Estimates, from a fitted model

ML-estimated thermal conductivity [W/(m K)]
CuCo$_{1.1}$Sn$_{0.9}$S$_4$, 2.11
Zr$_3$Mn$_5$O$_{11}$, 3.31
K2TiO3, 2.32
NiSb$_3$, 21.3
LaPdBi, 1.71
Cs3Ga2Cl9, 0.64
Ca$_{0.8}$Sr$_{0.2}$F$_2$, 4.26
Yb$_3$Al$_5$S$_{12}$, 2.03